| Formula | Symmetry | System | Method | Result |
|---|---|---|---|---|
| Sr2PtCoIn4 | Amm2 | - | ML-DFT (r2SCAN) | plasma energy ħω_p 3.08 eV |
| tetragonal indium | I4/mmm, No. 139 | dilute-limit Mo incorporation | ML-DFT (r2SCAN) | heat of solution ΔH_sol from the pure element 2.15 eV |